Estimates for ideal, clean interfaces

Q: What does ML-predicted r²SCAN+rVV10 give for a cubic ZrN(100)/hexagonal Re(10-10) stack?
A: The work of separation W_sep is 3.2 J m-2.

Q: What does ML-predicted r²SCAN+rVV10 give for a rhombohedral PtCoO₂(0001)/tetragonal SeO₂(100) stack (remark: this method failed a lab check: work of separation)?
A: The work of separation W_sep is 2.5 J m-2.

Task: estimate the ML-predicted r²SCAN+rVV10 result for R-3m Ba2PCl(10-14) on Fm-3m RbH(100).
Answer: work of separation W_sep 0.4 J m-2

Task: estimate the ML-predicted r²SCAN+rVV10 result for a hexagonal Ti(10-10)/tetragonal V₃S(100) stack.
Answer: work of separation W_sep 4.4 J m-2

Q: What does ML-predicted r²SCAN+rVV10 give for a cubic Pd(100)/cubic PdAs₂(100) stack?
A: The work of separation W_sep is 3.1 J m-2.

Q: What does ML-predicted r²SCAN+rVV10 give for Fm-3m Co(100) on Cmcm InPO4(010) (remark: this method failed a lab check: work of separation)?
A: The work of separation W_sep is 1.2 J m-2.

Task: estimate the ML-predicted r²SCAN+rVV10 result for a tetragonal MnPd(001)/cubic Ag(111) stack.
Answer: work of separation W_sep 2.5 J m-2

Task: estimate the ML-predicted r²SCAN+rVV10 result for a cubic FeNi₃(110)/orthorhombic MoP₂(111) stack.
Answer: work of separation W_sep 3.9 J m-2

Q: What does ML-predicted r²SCAN+rVV10 give for a hexagonal MnAs(10-10)/orthorhombic Pd₃B(001) stack?
A: The work of separation W_sep is 2.2 J m-2.

Q: What does ML-predicted r²SCAN+rVV10 give for a hexagonal WC(11-20)/rhombohedral RbErO₂(0001) stack (remark: this method failed a lab check: work of separation)?
A: The work of separation W_sep is 0.4 J m-2.

Q: What does ML-predicted r²SCAN+rVV10 give for a cubic TiIr₃(100)/trigonal La₂O₂S(01-11) stack (remark: this method failed a lab check: work of separation)?
A: The work of separation W_sep is 1.9 J m-2.

Task: estimate the ML-predicted r²SCAN+rVV10 result for a trigonal Ba₅Nb₄O₁₅(0001)/monoclinic SnNb₂O₆(100) stack.
Answer: work of separation W_sep 0.7 J m-2

Q: What does ML-predicted r²SCAN+rVV10 give for an orthorhombic Mo₂C(111)/cubic Gd₂Ti₂O₇(110) stack (remark: this method failed a lab check: work of separation)?
A: The work of separation W_sep is 1.7 J m-2.

Task: estimate the ML-predicted r²SCAN+rVV10 result for a rhombohedral AlF₃(01-12)/HfO₂(110) (Pca2₁) stack.
Answer: work of separation W_sep 1.1 J m-2

Q: What does ML-predicted r²SCAN+rVV10 give for a rhombohedral NaLuS₂(10-14)/tetragonal K₂PdCl₄(111) stack?
A: The work of separation W_sep is 0.4 J m-2.

Task: estimate the ML-predicted r²SCAN+rVV10 result for a cubic RbF(100)/cubic CdSe(100) stack.
Answer: work of separation W_sep 0.4 J m-2

Q: What does ML-predicted r²SCAN+rVV10 give for a tetragonal Pt₃Ge(211)/cubic VTc(110) stack?
A: The work of separation W_sep is 4.6 J m-2.

Q: What does ML-predicted r²SCAN+rVV10 give for an orthorhombic TaIrTe₄(001)/hexagonal WC(10-11) stack?
A: The work of separation W_sep is 1.4 J m-2.

Q: What does ML-predicted r²SCAN+rVV10 give for a trigonal MgI₂(0001)/cubic AgBr(111) stack?
A: The work of separation W_sep is 0.3 J m-2.

Task: estimate the ML-predicted r²SCAN+rVV10 result for Pm-3m TiTc(110) on Fm-3m Al(100).
Answer: work of separation W_sep 4.1 J m-2

Task: estimate the ML-predicted r²SCAN+rVV10 result for P6/mmm BaAg5(0001) on P-3m1 TiTe2(0001).
Answer: work of separation W_sep 1 J m-2

Q: What does ML-predicted r²SCAN+rVV10 give for a trigonal CaMg₂Sb₂(0001)/tetragonal BaTiO₃(110) stack?
A: The work of separation W_sep is 1.1 J m-2.

Task: estimate the ML-predicted r²SCAN+rVV10 result for CuZn(110) on top of B-terminated VB₂(0001) (remark: this method has passed no lab check, and failed one on pairs that react).
Answer: work of separation W_sep 3.1 J m-2

Q: What does ML-predicted r²SCAN+rVV10 give for a cubic Co₂FeAl(111)/cubic LiZnN(110) stack (remark: this method failed a lab check: work of separation)?
A: The work of separation W_sep is 3 J m-2.